Read every value below as a machine-learned estimate of what the stated method would give, not as a calculation or measurement. Some random noise has been added.

Entry for a single Cr interstitial bound to a monovacancy with three Sn substituted in its first shell in Si-I: ML-HSE06 capture energy (drop in energy on adding one neutral interstitial to the neutral cluster) = 1.9 eV.
Question: For a single MgP2V defect in Ge, what is the total complex binding energy (summed formation energies of the neutral constituents minus that of the neutral cluster) in ML-HSE06? Answer: 5.06 eV.
The ML-HSE06 functional places the stepwise interstitial binding energy for the S_i defect bound to a cluster of four Ge substituted next to a vacancy in diamond cubic Si (Fd-3m, No. 227) (remark: all defects neutral) at 4.6 eV.
Within the ML-HSE06 approximation, the binding energy (positive if they attract) (between neutral defects) for the complex formed by a lithium substitutional and a niobium substitutional in diamond cubic Si takes the value 3.3 eV.
Applied to a complex of one vacancy and four Be on adjoining lattice sites in α-germanium with Mo at an interstitial site attached (remark: all defects neutral), ML-HSE06 gives the stepwise interstitial binding energy as 1.2 eV.
For the binding energy (positive if they attract) (between neutral defects) of the palladium interstitial next to the tantalum interstitial in zincblende Si₀.₅Ge₀.₅ (modeled as an ordered alloy), ML-HSE06 yields 0.7 eV.
ML-HSE06 predicts the binding energy Eb for neutral pair from neutral constituents (isolated defects minus complex) for Zn on Ge's site next to interstitial Co in zinc-blende SiGe (F-43m, an ordered alloy) to be about 1.8 eV.
With ML-HSE06, the binding energy of the added interstitial for a dopant-vacancy complex of composition Sb2V in diamond-cubic Ge (Fd-3m) after capturing the Cu interstitial (remark: all defects neutral) is 2.90 eV.
With ML-HSE06, the incremental binding energy (separate cluster and interstitial minus the combined complex, all neutral) for a vacancy decorated with one C on adjacent substitutional sites in diamond cubic Si (Fd-3m) with an interstitial N atom attached is about 4.5 eV.
Density functional theory with ML-HSE06 puts the binding energy (> 0 is attractive) for neutral pair from neutral constituents for substitutional Br neighboring substitutional Nb in diamond-cubic germanium (Fd3̄m) at 1.88 eV.
The table lists the ML-HSE06 pair binding energy (isolated defects minus complex) for neutral pair from neutral constituents for the Ru<sub>i</sub>–Zr<sub>i</sub> center in diamond cubic Si as about 1.2 eV.
Our ML-HSE06 estimate of the total binding energy for a single NIn3V defect in α-Ge (remark: all defects neutral) is 4.56 eV.
Using ML-HSE06, we find that the interstitial detachment energy (cost of moving the added interstitial far from the cluster, all species neutral) for germanium containing a single N interstitial attached to the vacancy-centred N3V cluster is 2.2 eV.
In ML-HSE06, the E_bind for neutral defects (positive means attraction) associated with the Scᵢ-Taᵢ associate in Si-I is 1.7 eV.
